Surrogate-model predictions

Calculations on a film of BiCuS2(001) on CsO(010) with surrogate r²SCAN+rVV10 yield a work per unit area to separate the interface into two free surfaces of 0.53 J m-2.